Estimated by a model fitted to DFT

crystal; functional; remark; interfacial work of separation [J m⁻²]
Zn₂SnO₄(001) [Imma] [spinel (100)]/BaZnO₂(01-12) [P3₁21] junction; ML-predicted r2SCAN+rVV10; -; 1.94
Pd(111) on top of SrHfO₃(001) (orthorhombic perovskite type); ML-predicted r2SCAN+rVV10; this method failed a lab check: a work of adhesion's change between two substrates; 1.41
Pt(100) [Fm-3m]/Pm(0001) [P6₃/mmc] junction; ML-predicted r2SCAN+rVV10; -; 5.03
CdSe(10-10) [P6₃mc]/BeO(11-20) [P6₃mc] junction; ML-predicted r2SCAN+rVV10; -; 0.29
Mo(110) on CaMoO4(112) (scheelite structure); ML-predicted r2SCAN+rVV10; this method failed a lab check: a work of adhesion's change between two substrates; 1.38
Na(110) [Im-3m]/Pd₂B(010) [Pnnm] junction; ML-predicted r2SCAN+rVV10; -; 1.74
Mo(110) [Im-3m]/KYS₂(0001) [R-3m] junction; ML-predicted r2SCAN+rVV10; this method failed a lab check: work of separation; 0.3
Ce(111) on top of La₂O₃(0001) (A-type sesquioxide type); ML-predicted r2SCAN+rVV10; this method failed a lab check: a work of adhesion's change between two substrates; 1.28